Estimates for ideal, clean interfaces

Crystal & Functional & Remark & Interface separation energy [J/m2] \\
\hline
P-421c Pd4S(100) on Pnma NiGe(001) & ML-estimated r²SCAN+rVV10 & - & 3.65 \\
As$_{2}$Se$_{3}$(010) with a BaSnO$_{3}$(110) overlayer & ML-estimated r²SCAN+rVV10 & - & 0.7 \\
PdTe(0001) with a PtAl(111) overlayer & ML-estimated r²SCAN+rVV10 & - & 3.11 \\
Cu$_{15}$Si$_{4}$(110) with a CoPt(001) overlayer & ML-estimated r²SCAN+rVV10 & - & 4.13 \\
PtS(101) with a NbTe$_{2}$(10$\bar{1}$) overlayer & ML-estimated r²SCAN+rVV10 & this method failed a lab check: work of separation & 0.59 \\
P63/mmc Ta2GaC(0001) on Pnnm FeAs2(001) & ML-estimated r²SCAN+rVV10 & this method failed a lab check: work of separation & 4.3 \\
Pm-3m AuZn(100) on Pm-3m PdCu3(110) & ML-estimated r²SCAN+rVV10 & - & 3.43 \\
La$_{10}$Si$_{8}$O$_{3}$(10$\bar{1}$0) with a TiAl$_{3}$(101) overlayer & ML-estimated r²SCAN+rVV10 & - & 2.17 \\